Estimates, from a fitted model

Columns: ML-estimated Debye temperature [K]; ML-estimated volume per atom [Å³]; ML-estimated formation enthalpy [eV/atom]; ML-estimated bulk modulus [GPa]
Ba2Bi2S3O2 = 210, 25, -1.7, 43.0
Pbca CdP = 260, 22, -0.17, 66
Sr2CuTe0.87W0.13O6 = 390, 12.5, -2.2, 129
Hf2.1Ni2Sn0.9 = 320, 16.8, -0.60, 160
HfCu2 = 280, 15.0, -0.18, 133
YbGaTeO6 = 460, 11.7, -2.3, 160
NaY(MoO4)2 = 370, 13.1, -2.5, 86
Te0.96S0.04 = 150, 34, -0.01, 19.7
YAgGe = 340, 20, -0.70, 93
RbSiBiS3.8Se0.2 = 200, 27, -0.9, 22.4
Ir3Sn2 = 280, 17.6, -0.22, 201
Ho(LiGe)2 = 340, 18.1, -0.64, 62
OPtNb = 330, 13.2, -1.5, 263
LuH0.5Os1.5 = 270, 15.8, -0.38, 197
Mo0.99Re0.01 = 450, 15.5, -0.02, 266
Gd5Si2Sb2 = 240, 26, -1.0, 64